Neural-network predictions for known or invented materials (not first-principles results)

cubic PbSeS(100) surface [P213], from the bulk band edges by ML-r²SCAN -> ionization potential 4.72 eV